Machine-learning estimates, not calculations

Formula  Symmetry  Case  Method  Remark  Result
4H-SiC  -  Cl on Si's site next to P on C's site  ML-estimated HSE06  -  binding energy (positive if they attract) (Fermi level at the valence band's top) -1.3 eV
diamond-cubic Ge  Fd-3m  nearest-neighbor pair of a K interstitial and Al in place of one Ge atom  ML-predicted HSE06  -  binding energy (positive if they attract) (Fermi level at mid-gap) 0.41 eV
HfO2  P21/c  As(O) diffusing via V(O) with charge -1, monoclinic  ML-estimated HSE06  -  rate-limiting migration barrier 3.36 eV
h-BN  -  Hf_B-Si_B pair  ML-estimated HSE06  shallow levels aren't counted  transition level for +1/0 relative to the VBM 2.89 eV
θ-Al2O3  -  Cl_O-N_O pair  estimated HSE06  -  binding energy (positive if they attract) (between neutral defects) 4.59 eV
β-Ga2O3  C2/m  Mo at a site normally held by Ga in the first coordination shell of Ba on the Ga sublattice  ML-HSE06  shallow levels aren't counted  location of ε(0/-1) above the valence band edge 3.6 eV
diamond cubic Si  Fd-3m  substitutional Sb on the Si site as a nearest neighbour of the Se-on-Si substitution  ML-estimated HSE06  -  neutral-state association energy 0.78 eV
bixbyite In2O3  -  F interstitial in the first coordination shell of one P atom in place of a host O atom  ML-predicted HSE06  -  Fermi-level-dependent binding energy at the host's own trapped hole's level 0.83 eV
bromellite (BeO)  -  first-neighbour pair formed by the Mo_Be substitutional defect and the N_i defect  surrogate HSE06  shallow levels aren't counted  transition level above valence band (+3/+2) 0.58 eV
InGaZnO4  P2/m  complex of substitutional Ge on the Ga sublattice and interstitial Li, an ordered alloy  ML-estimated HSE06  -  binding energy of the complex formed via Ge_Ga(+1) + Li_i(+1) → Ge_Ga–Li_i(+2) -0.34 eV
cubic Y2O3  Ia-3, no. 206  substitutional Se on the O site complexed with an interstitial vanadium atom  ML-predicted HSE06  -  binding energy (positive if they attract) (Se_O(0) + vanadium_i(-1) → Se_O–vanadium_i(-1)) 0.6 eV
diamond  -  Bi on C's site next to Si on C's site  surrogate HSE06  -  binding energy (positive if they attract) (Bi_C(+1) + Si_C(0) + h⁺ → Bi_C–Si_C(+2)) -1.61 eV
wurtzite GaN  -  substitutional Mo on the Ga sublattice paired with a F interstitial  ML-HSE06  shallow levels aren't counted  E(+1/0) − E_VBM 1.96 eV
monoclinic ZrO2  P21/c  Be on Zr's site next to interstitial K  ML-estimated HSE06  shallow levels aren't counted  transition level above valence band (+2/+1) 0.54 eV
HfZrO4  Pc  Cu at a Hf site next to an In_Zr substitution, an ordered alloy  surrogate HSE06  shallow levels aren't counted  E(0/-1) − E_VBM 1 eV
wurtzite AlN  -  Nb-on-Al substitution immediately neighbouring Sb on the Al sublattice  ML-predicted HSE06  shallow levels aren't counted  +4/+3 thermodynamic level (from VBM) 1.95 eV